crystal & space group & system & theory & remark & result \\
\hline
Au$_{3}$Ca$_{2}$Ge$_{4}$Mg & No. 115 & - & ML-r2SCAN meta-GGA & - & volume-normalised absorption cross-section of a small spherical particle in water over 700–1350 nm 7.20 μm²/μm³ \\
CuIn5S8 & F-43m & - & ML-r2SCAN meta-GGA & - & effective mass of the electron polaron 0.131 m_e \\
CaGe4Nb5 & P4/mmm & - & ML-r2SCAN meta-GGA & - & speed of longitudinal sound waves 5.30 km/s \\
BaHfP$_{2}$S$_{8}$ & No. 33 & - & ML-r2SCAN meta-GGA & - & E$_{CB2}$ − E$_{CB1}$ 0.00 eV \\
CaO$_{24}$Sb$_{6}$Zr$_{4}$ & No. 148 & missing Ca atom (V$_{Ca}$), in the growth that favours it most & ML-r2SCAN with HSE06 band edges & further charges may be stable & formation energy (charge +2, Fermi level at VBM) 2.75 eV \\
Ag$_{7}$Ba$_{2}$Mg & No. 115 & - & ML-r2SCAN meta-GGA & - & interband imaginary permittivity ε″ at 3 eV 3.74 \\
C$_{4}$F$_{4}$N$_{6}$ & No. 43 & - & ML-r2SCAN+rVV10 shifted to the HSE06 gap & - & theoretical maximum power conversion efficiency of a 0.5 μm thick solar cell from direct absorption 0.0 % \\
bcc W (110) deposited on BaF$_{2}$ (111) & - & - & ML-r2SCAN+rVV10 with HSE06 band edges & this method failed a lab check & φ$_{Bp}$ 6.16 eV \\
Co$_{5}$TaTi$_{6}$ & No. 71 & - & ML-r2SCAN meta-GGA & - & spin polarization at E$_{F}$ 47 % \\
NbSc$_{4}$Ti$_{3}$ & No. 221 & - & ML-r2SCAN meta-GGA & - & energy of zero-point lattice vibrations 29.0 meV per atom \\
Au$_{5}$Cu$_{6}$In & No. 71 & - & ML-r2SCAN meta-GGA & - & intensity reflection coefficient at 450 nm 50.7 % \\
La2Mg3Ru & P4/mmm & - & ML-r2SCAN meta-GGA & - & interband imaginary permittivity ε″ at 2 eV 18.0 \\